Output of a DFT surrogate for known or invented materials (not simulated directly)

| Compound | Space group | Method | Cohesive energy [eV/atom] |
|---|---|---|---|
| Sn7HfO16 | No. 71 | ML-r2SCAN+rVV10 | 5.35 |